Approximate values from a learned model for real and hypothetical materials:

ML-r2SCAN+rVV10 gives Al$_4$TaSrKSe$_3$S$_4$ (P$\bar{1}$) a predicted least direct gap with spin-orbit coupling of 1.30 eV. ML-r2SCAN+U gives nickel manganese oxide (Ni$_2$Mn$_3$O$_8$) (P1) an elastic constant (C33) of 268 GPa.